Provenance: each value below was estimated by a machine-learned model emulating the named method, and none was calculated or measured. Some random noise has been added.

The estimated r2SCAN+rVV10 value of the separation energy per unit area (after relaxation, impurity kept on the side that minimizes the energy) for Ru(0001) deposited over 4.8e14 C atoms per square centimetre on Si-ended X1 oxyorthosilicate-type La2SiO5(010) (remark: this method failed a lab check: a work of adhesion's change between two substrates) is 1.1 J/m2.
Estimated r2SCAN+rVV10 predicts the relaxed interfacial work of separation for Ta(110)/TiSi2(010) (C54 structure) with a sheet density of 5.9e14 B atoms per cm² between film and substrate (remark: this method has passed no lab check, and failed one on pairs that react) to be 4.56 J/m2.
If you need the relaxed separation work for the TiN(001)/rhombohedral perovskite-type LaAlO3(11-20) junction incorporating an amount of Cl equivalent to 0.44 ML (remark: this method failed a lab check: a work of adhesion's change between two substrates), estimated r2SCAN+rVV10 gives 0.5 J/m².
Property: film-substrate work of separation (including relaxation, with the impurity remaining on the surface where it is more stable); system: Co(0001) deposited over F at a coverage of 1/3 ML on CrB-type VB(111) (remark: this method has passed no lab check, and failed one on pairs that react); estimated r2SCAN+rVV10 value: 1.38 J/m².
We consider the Sb(0001)/fluorite-type SrF2(111) boundary decorated with 13.1 atoms/nm² of H (remark: not checked against measurements), for which the estimated r2SCAN work of separation (relaxed separated slabs minus the joined interface, per unit area, with the impurity on its preferred side) is 0.03 J/m2.
In estimated r2SCAN+rVV10, the work of adhesion (energy per area to part the interface into relaxed surfaces, leaving the impurity where the energy is lower) associated with the K(110)/rhombohedral perovskite-type LaAlO3(11-20) boundary decorated with 10.7 P atoms per square nanometre (remark: this method failed a lab check: a work of adhesion's change between two substrates) is 0.38 J/m².
If you need the relaxed film-substrate work of separation for the interface between W(110) and rock salt-type NbN(110) containing Cl at a dose of 4.9e14 cm^-2 (remark: this method has passed no lab check, and failed one on pairs that react), estimated r2SCAN+rVV10 gives 0.89 J/m².
The relaxed separation energy per unit area obtained with estimated r2SCAN+rVV10 for a layer of Nb(110) on a substrate of polar orthorhombic hafnia-type ZrO2(210) with 3.4e14 H atoms per square centimetre sandwiched between them (remark: this method failed a lab check: a work of adhesion's change between two substrates) is 1.61 J/m².
Modelling the Sr(111)/TiAl-ended antiperovskite-type Ti3AlC(001) junction incorporating P at an areal density of 5.1 nm^-2 (remark: this method has passed no lab check, and failed one on pairs that react) with estimated r2SCAN+rVV10, one finds that the work of separation (relaxed, with the impurity staying on whichever surface gives the lower energy) is 1.33 J/m2.
The relaxed film-substrate work of separation that estimated r2SCAN assigns to Au(001) deposited over 10.3 atoms of F per square nanometre on Sc2O3(110) (bixbyite structure) (remark: not checked against measurements) is 1.4 J/m².
Question: For an interface holding 4.8 atoms/nm² of C between Cd(0001) and V-ended cubic perovskite-type SrVO3(001) (remark: not checked against measurements), what is the work of separation (relaxed, with the impurity staying on whichever surface gives the lower energy) in estimated r2SCAN? Answer: 0.3 J/m².
Turning to SiO2(111) (α-cristobalite structure) covered first with 4.8 H atoms per square nanometre and then with CuPd(110) (remark: this method failed a lab check: a work of adhesion's change between two substrates), the estimated r2SCAN+rVV10 work of separation (relaxed, with the impurity staying on whichever surface gives the lower energy) amounts to 0.7 J/m2.
What does estimated r2SCAN give for the relaxed work of separation of Ba(110) in contact with B-ended aluminium diboride-type VB2(0001) across an interface containing 8.0 atoms/nm² of F (remark: not checked against measurements)? 2.5 J/m2.
